Machine-learning estimates, not calculations

1. zinc-blende ZnTe, complex of a single Hf atom replacing Zn and an extra Zn atom between lattice sites at nearest-neighbour separation: ML-HSE06 (remark: shallow levels aren't counted) ε(+2/0) − E_V 1.38 eV
2. α-Al2O3 (R-3c), titanium replacing an aluminum atom paired with a Li_i interstitial: ML-HSE06 (remark: shallow levels aren't counted) transition level above valence band (+2/+1) 3.57 eV
3. hexagonal BN, Cd occupying one B site adjacent to the V_N defect: surrogate HSE06 equilibrium binding energy at mid-gap 4.93 eV
4. monoclinic Ga2O3, scandium on the gallium site paired with a Mn_i interstitial: surrogate HSE06 binding energy (positive if they attract) (Sc_Ga(0) + Mn_i(+1) → Sc_Ga–Mn_i(+1)) 0.1 eV
5. HfZrO4 (Pc), Ge on Zr's site next to K on Zr's site, an ordered alloy: surrogate HSE06 binding energy, neutral complex from neutral partners 1.22 eV
6. monoclinic HfO2 (P21/c), Ca on Hf's site next to interstitial Cr: ML-HSE06 (remark: shallow levels aren't counted) ε(-2/-3) referenced to the valence band edge 5.36 eV
7. α-quartz SiO2, B on Si's site next to Y on Si's site: surrogate HSE06 binding energy of the complex formed via B_Si(0) + Y_Si(+1) → B_Si–Y_Si(+1) 2 eV
8. wurtzite AlN, Ag_Al-Y_Al complex: estimated HSE06 Fermi-level-dependent binding energy at mid-gap 0.12 eV
9. 4H-SiC (P63mc), one N atom in an interstitial position next to Pd occupying one Si site: ML-predicted HSE06 pair binding energy (Pd_Si(-2) + N_i(-1) → Pd_Si–N_i(-3)) -0.05 eV
10. diamond cubic Si, extra Cl atom between lattice sites and a single Fe interstitial on neighbouring sites: estimated HSE06 energy released by the reaction Cl_i(+1) + Fe_i(+1) → Cl_i–Fe_i(+2) 0.01 eV
11. zinc-blende ZnS (F-43m), F_S substitution next to interstitial Co: ML-predicted HSE06 binding energy (positive if they attract) (between neutral defects) 2.08 eV
12. zircon, ZrSiO4, As(O) diffusing via V(O) [+3]: ML-r2SCAN migration enthalpy 2.55 eV